Estimates for ideal, clean interfaces

[surrogate r2SCAN+rVV10] Pbcn Mo2C(010) on R-3m CdCN2(01-12) (remark: this method failed a lab check: work of separation): work of separation = 1.98 J/m²
[surrogate r2SCAN+rVV10] P-6m2 NbN(10-12) on P4/nmm BaHfN2(001) (remark: this method failed a lab check: work of separation): work of separation = 2.27 J/m²
[surrogate r2SCAN+rVV10] B2 YAg (110) on an orthorhombic BaCO3 (101) substrate (remark: this method failed a lab check: work of separation): work of separation = 0.97 J/m²
[surrogate r2SCAN+rVV10] orthorhombic YSi (001) on an AlB2-type YbSi2 (11-20) substrate: work of separation = 1.56 J/m²
[surrogate r2SCAN+rVV10] cubic ScAuSn (100) on an orthorhombic Te2SO7 (010) substrate: work of separation = 0.77 J/m²
[surrogate r2SCAN+rVV10] tetragonal BaS3 (101) on a fluorite ThO2 (111) substrate: work of separation = 0.56 J/m²
[surrogate r2SCAN+rVV10] tetragonal NbAs (103) on an orthorhombic V3B4 (001) substrate: work of separation = 3.6 J/m²
[surrogate r2SCAN+rVV10] tetragonal Hf3Ge (100) on a monoclinic Pd7Se2 (10-1) substrate: work of separation = 4.58 J/m²
[surrogate r2SCAN+rVV10] trigonal PtS2 (0001) on an orthorhombic Ca2Sn (001) substrate: work of separation = 1.1 J/m²
[surrogate r2SCAN+rVV10] orthorhombic ScSi (111) on an orthorhombic Ru5Si3 (010) substrate: work of separation = 3.68 J/m²
[surrogate r2SCAN+rVV10] orthorhombic ScGe (111) on a tetragonal SrMoO4 (101) substrate (remark: this method failed a lab check: work of separation): work of separation = 0.71 J/m²
[surrogate r2SCAN+rVV10] I4/mmm TiGa3(001) on Pm-3m PdCu3(100): work of separation = 3.91 J/m²